Provenance: each value below was estimated by a machine-learned model emulating the named method, and none was calculated or measured. Some random noise has been added.

Evaluating the binding energy (drop in energy from two distant neutral defects to one neutral pair) for Y occupying one B site directly beside interstitial F in BN (P63/mmc) with estimated HSE06 gives 1.8 eV.
With the estimated r2SCAN functional, the interfacial segregation energy (energy at the preferred interface site, taking the semiconductor interior as zero) for a single Pt interstitial at the Si(110) face beneath a layer of ZrVSi (remark: an idealized interface) works out to -2.81 eV.
Within the estimated r2SCAN approximation, the work of adhesion (energy per area to part the interface into relaxed surfaces, leaving the impurity where the energy is lower) for the Mo(110)/X1 oxyorthosilicate-type La2SiO5(-101) stack with 1.2e15 atoms/cm² of O between the layers (remark: not checked against measurements) takes the value about 0.71 J/m2.
According to estimated HSE06, the neutral-pair binding energy for Ni at an interstitial site and Bi at a site normally held by Zn in adjacent positions in the zinc-blende ZnTe lattice equals 1.0 eV.
When the Zn interstitial at the interface between Be5Au and Si(001) (remark: an idealized interface) is treated with estimated r2SCAN, the segregation energy (best interface site versus semiconductor bulk, negative values favour pile-up) is -2.1 eV.
The entry for Au(111) on Nb-ended aluminium diboride-type NbB2(0001) with F at an areal density of 8.0 nm^-2 trapped beneath the film (remark: this method has passed no lab check, and failed one on pairs that react) records the estimated r2SCAN+rVV10 relaxed interfacial work of separation as about 0.8 J/m².
Result for Ru(0001) on baddeleyite-type ZrO2(-111) with an amount of O equivalent to 0.43 ML trapped beneath the film (remark: not checked against measurements), estimated r2SCAN level, relaxed work of separation (cost per unit area of detaching the film, with the impurity on the more favourable face): 0.9 J/m².
Applied to the Ta(110)/Mn5Si3-type Ti5Si3(10-10) boundary decorated with 1/3 ML of N (remark: this method has passed no lab check, and failed one on pairs that react), estimated r2SCAN+rVV10 gives the impurity-modified work of separation as 4.3 J/m2.
Q: What is the estimated HSE06 neutral-pair binding energy for the Sb_P substitutional defect directly beside the Al_i defect in zinc-blende InP? A: 0.26 eV.
For C at a site normally held by Si at an interface site in the NbCr2/Si(111) stack (remark: an idealized interface), we find the estimated r2SCAN solute segregation energy (energy with the dopant at its preferred interface site less that with it in the semiconductor) to be -0.9 eV.
[estimated r2SCAN] The film-substrate work of separation (including relaxation, with the impurity remaining on the surface where it is more stable) for Sn(100) bonded to SnO2(101) (rutile structure) with B at 5.5 atoms per nm² in between (remark: not checked against measurements) is 0.1 J/m².
Using estimated HSE06, we find that the neutral-pair binding energy (positive when the pair is more stable than its separate neutral parts) for monolayer MoSe2 with an adsorbed Au atom sitting right next to Ti at a site normally held by Mo is about 0.8 eV.
